Output of a DFT surrogate for real and hypothetical materials (not simulated directly):

When a neutral vacant O site in Ba4OsO6 (R-3c, no. 167) (O-rich) is calculated with ML-r2SCAN meta-GGA, the defect formation energy is 4.90 eV.
We ran ML-r2SCAN meta-GGA on a neutral vacant O site in Y2Hf4O11 (C2/c, no. 15) (O-rich) and found that its defect formation energy is 6.46 eV.
We ran ML-r2SCAN meta-GGA on a neutral Ru vacancy in Y3TiRu4 (P4/mmm) (Ru-rich) and found that its defect formation energy is 0.89 eV.
When a neutral vacant Rb site in Tl2Rb2GeTe4 (Ibam, no. 72) (Rb-rich) is calculated with ML-r²SCAN+rVV10, the defect formation energy is 2.98 eV.
We ran ML-HSE06+D3 on a neutral vacant Te site in Sr2Y2Te5 (Pnma, no. 62) (Te-rich) and found that its defect formation energy is 3.69 eV.
We ran ML-r²SCAN+rVV10 on a neutral vacant Ga site in KAl5Ga2Sb10 (R3, no. 146) (Ga-rich) and found that its defect formation energy is 2.04 eV.
When a neutral N vacancy in LiMgAlB26C6N20 (P312) (N-rich) is calculated with ML-r2SCAN meta-GGA, the defect formation energy is 7.55 eV.
We ran ML-r2SCAN meta-GGA on a neutral vacant Ni site in Co3NiIn8 (Pm-3m, no. 221) (Ni-rich) and found that its defect formation energy is 0.79 eV.
When a neutral vacant Se site in Cu2HgIn2Se5 (Cm, no. 8) (Se-rich) is calculated with ML-r²SCAN+rVV10, the defect formation energy is 1.58 eV.
We ran ML-r2SCAN meta-GGA on a neutral Si vacancy in CaLaNiSi (R3m) (Si-rich) and found that its defect formation energy is 2.54 eV.
When a neutral In vacancy in InSb(As2O7)2 (Pna21) (In-rich) is calculated with ML-r2SCAN meta-GGA, the defect formation energy is 11.21 eV.
When a neutral O vacancy in Ti6Mo2Se4O3 (P1) (O-rich) is calculated with ML-r²SCAN+rVV10, the defect formation energy is 5.45 eV.
We ran ML-r²SCANh on a neutral S vacancy in FrBiS2 (R-3m) (S-rich) and found that its defect formation energy is 2.49 eV.
When a neutral vacant Sb site in SbNi3O4 (I-42m, no. 121) (Sb-rich) is calculated with ML-r2SCAN meta-GGA, the defect formation energy is -0.02 eV.
We ran ML-HSE06 hybrid DFT on a neutral vacant O site in Sr3ZnSn4O12 (P1, no. 1) (O-rich) and found that its defect formation energy is 4.15 eV.
We ran ML-r2SCAN meta-GGA on a neutral vacant Mg site in magnesium diboride (MgB2) (P-3m1, no. 164) (Mg-rich) and found that its defect formation energy is 1.80 eV.
When a neutral vacant Sn site in Pd9Ag2Sn (P4/mmm, no. 123) (Sn-rich) is calculated with ML-r2SCAN meta-GGA, the defect formation energy is 3.13 eV.
We ran ML-r²SCAN+rVV10 on a neutral vacant Tl site in CsRbTl2Te4 (I422, no. 97) (Tl-rich) and found that its defect formation energy is 1.85 eV.
We ran ML-r2SCAN meta-GGA on a neutral Ta vacancy in AgTa3O8 (Ibam) (Ta-rich) and found that its defect formation energy is 14.15 eV.
When a neutral vacant N site in Sr12SbAs3N4 (I-4m2, no. 119) (N-rich) is calculated with ML-r2SCAN meta-GGA, the defect formation energy is 2.14 eV.
When a neutral vacant Si site in KY2Si3C6 (P-42m, no. 111) (Si-rich) is calculated with ML-r2SCAN meta-GGA, the defect formation energy is 1.84 eV.
We ran ML-r²SCAN+rVV10 on a neutral vacant Se site in Mg3MnSe4 (I-42m, no. 121) (Se-rich) and found that its defect formation energy is 4.50 eV.
When a neutral vacant La site in La3Bi2As (I4/mmm, no. 139) (La-rich) is calculated with ML-r²SCAN+rVV10, the defect formation energy is 5.41 eV.
When a neutral As vacancy in MnFeAs (P4/nmm) (As-rich) is calculated with ML-r2SCAN meta-GGA, the defect formation energy is 2.47 eV.
When a neutral vacant O site in La2CuNiO5 (P2/c, no. 13) (O-rich) is calculated with ML-r²SCAN+U, the defect formation energy is 2.87 eV.
When a neutral vacant Ag site in Nb4PtAg2 (I4/mmm, no. 139) (Ag-rich) is calculated with ML-r2SCAN meta-GGA, the defect formation energy is 1.35 eV.
We ran ML-DFT (PBEsol) on a neutral vacant N site in LiFeTi2N4 (Imma, no. 74) (N-rich) and found that its defect formation energy is 0.43 eV.
We ran ML-r2SCAN meta-GGA on a neutral vacant N site in Na2GeB2N4 (Pm, no. 6) (N-rich) and found that its defect formation energy is 3.67 eV.
We ran ML-r2SCAN meta-GGA on a neutral vacant O site in AgBiZnO4 (Imma, no. 74) (O-rich) and found that its defect formation energy is 1.06 eV.
When a neutral Nb vacancy in CrNb2S4 (C2/m) (Nb-rich) is calculated with ML-r2SCAN meta-GGA, the defect formation energy is 3.10 eV.
When a neutral vacant O site in C13H17NO (P21, no. 4) (O-rich) is calculated with ML-r2SCAN meta-GGA, the defect formation energy is 3.27 eV.
When a neutral O vacancy in CsCo2P6O18 (C2/m) (O-rich) is calculated with ML-r²SCAN+U, the defect formation energy is 2.39 eV.